CoB (210) on top of Au (111) was studied in ML-r2SCAN+rVV10 (remark: this method failed a lab check), where its work of separation equals 2.59 J/m². MgCu2 (111) on top of RbBr (100) was studied in ML-r2SCAN+rVV10 (remark: this method failed a lab check), where its work of separation equals 0.40 J/m². P21 HfZrO4(001) [ferroelectric hafnia (100)] on Fm-3m NaF(100), fit 2 was studied in ML-r2SCAN+rVV10 (remark: this method failed a lab check), where its work of separation equals 0.78 J/m². NbP (001) on top of ZrCoBi (110) was studied in ML-r2SCAN+rVV10 (remark: this method failed a lab check), where its work of separation equals 3.49 J/m². Within ML-r2SCAN+rVV10, FeAl3Si2 (001) on top of Ag3PO4 (100) (remark: this method failed a lab check) is found to have a work of separation of 3.54 J/m². Within ML-r2SCAN+rVV10, NdSe (100) on top of GaAs (110) (remark: this method failed a lab check) is found to have a work of separation of 1.06 J/m². Within ML-r2SCAN+rVV10, Na (110) on top of TiGe2 (010) (remark: this method failed a lab check) is found to have a work of separation of 1.17 J/m². Within ML-r2SCAN+rVV10, ScPtSb (110) on top of Cu2SnS3 (010) (remark: this method failed a lab check) is found to have a work of separation of 1.44 J/m².